Estimated by a model fitted to DFT

- film of trigonal Zr5Te6(10-10) on fluorite-type HgF2(111): estimated r2SCAN+rVV10 (remark: this method failed a lab check: work of separation) interfacial work of separation 2.56 J/m^2
- film of L12 VRh3(111) on rhombohedral NaErS2(10-14): estimated r2SCAN+rVV10 (remark: this method failed a lab check: work of separation) interfacial work of separation 1.57 J/m^2
- P63/mmc Hf(10-11) on R-3m RbErO2(10-14): estimated r2SCAN+rVV10 (remark: this method failed a lab check: work of separation) interfacial work of separation 1.46 J/m^2
- film of hexagonal Zr(0001) on cubic ZnSe(110): estimated r2SCAN+rVV10 (remark: this method failed a lab check: work of separation) interfacial work of separation 2.33 J/m^2
- film of tetragonal YB4(110) on hexagonal Ta2AlC(0001): estimated r2SCAN+rVV10 interfacial work of separation 4.54 J/m^2
- film of CsCl-type NdCd(111) on orthorhombic BaCO3(100): estimated r2SCAN+rVV10 (remark: this method failed a lab check: work of separation) interfacial work of separation 1.1 J/m^2
- film of defect chalcopyrite ZnIn2Se4(001) on sulvanite-type Cu3TaTe4(100): estimated r2SCAN+rVV10 interfacial work of separation 1.1 J/m^2
- Ta(110) on SiO2(111) (α-cristobalite structure): estimated r2SCAN+rVV10 (remark: this method failed a lab check: a work of adhesion's change between two substrates) interfacial work of separation 1.41 J/m^2
- film of orthorhombic Ni3B(001) on tetragonal Y2BiO2(001): estimated r2SCAN+rVV10 interfacial work of separation 3.18 J/m^2
- film of cubic SrTl(110) on cubic SiC2N4(110): estimated r2SCAN+rVV10 (remark: this method failed a lab check: work of separation) interfacial work of separation 0.81 J/m^2
- film of fcc Cu(100) on orthorhombic CoAsS(010): estimated r2SCAN+rVV10 (remark: this method failed a lab check: work of separation) interfacial work of separation 1.9 J/m^2
- film of cubic MgPd(110) on cubic Ge(110): estimated r2SCAN+rVV10 (remark: this method failed a lab check: work of separation) interfacial work of separation 2.17 J/m^2
- Pm-3m TiIr3(100) on R-3m KLuS2(10-11): estimated r2SCAN+rVV10 (remark: this method failed a lab check: work of separation) interfacial work of separation 1.42 J/m^2
- film of rhombohedral KHoS2(10-14) on fluorite-type HgF2(110): estimated r2SCAN+rVV10 interfacial work of separation 1.42 J/m^2
- Pnma TiSi(210) on Fm-3m K2SnCl6(100): estimated r2SCAN+rVV10 (remark: this method failed a lab check: work of separation) interfacial work of separation 0.41 J/m^2
- Fm-3m La(111) on R-3m Ca2AsI(0001): estimated r2SCAN+rVV10 (remark: this method failed a lab check: work of separation) interfacial work of separation 0.52 J/m^2
- film of rhombohedral PdCoO2(0001) on orthorhombic GaO2H(100): estimated r2SCAN+rVV10 (remark: this method failed a lab check: work of separation) interfacial work of separation 1.47 J/m^2
- film of monoclinic Pt3Si(11-1) on hexagonal BeO(0001)A: estimated r2SCAN+rVV10 (remark: this method failed a lab check: work of separation) interfacial work of separation 2.27 J/m^2
- film of CrB-type TaB(111) on η′-Cu6Sn5(001): estimated r2SCAN+rVV10 interfacial work of separation 3 J/m^2
- P63/mmc Ti2AlN(0001) on R-3c Ni3C(11-23): estimated r2SCAN+rVV10 interfacial work of separation 6.11 J/m^2
- P4/mmm PdHg(110) on I4/mmm WSi2(101): estimated r2SCAN+rVV10 interfacial work of separation 2.47 J/m^2
- Pnma Cs2S(100) on Pnma BeAl2O4(101): estimated r2SCAN+rVV10 interfacial work of separation 1.09 J/m^2
- film of hexagonal Zr(10-10) on cubic LaZn(110): estimated r2SCAN+rVV10 interfacial work of separation 2.62 J/m^2
- film of tetragonal YSi2(001) on CsCl-type NdCd(111): estimated r2SCAN+rVV10 interfacial work of separation 2.15 J/m^2
- RuAl(110) on NiSi(111): estimated r2SCAN+rVV10 (remark: this method has passed no lab check, and failed one on pairs that react) interfacial work of separation 4.23 J/m^2
- film of hcp Os(0001) on orthorhombic FeAl6(111): estimated r2SCAN+rVV10 interfacial work of separation 4.4 J/m^2
- film of orthorhombic CaBr2(100) on cubic SrO(100): estimated r2SCAN+rVV10 interfacial work of separation 0.23 J/m^2
- film of tetragonal WSi2(001) on tetragonal PbClF(001): estimated r2SCAN+rVV10 (remark: this method failed a lab check: work of separation) interfacial work of separation 0.44 J/m^2
- film of tetragonal Ag4SiO4(110) on trirutile ZnSb2O6(101): estimated r2SCAN+rVV10 interfacial work of separation 1.28 J/m^2
- film of anti-ThCr2Si2-type Gd2BiO2(001) on cubic CdF2(111): estimated r2SCAN+rVV10 (remark: this method failed a lab check: work of separation) interfacial work of separation 2.74 J/m^2
- film of cubic Rb2PtCl6(100) on tetragonal TlAlF4(001): estimated r2SCAN+rVV10 interfacial work of separation 0.22 J/m^2
- film of tetragonal MoSi2(101) on fluorite CaF2(110): estimated r2SCAN+rVV10 (remark: this method failed a lab check: work of separation) interfacial work of separation 0.53 J/m^2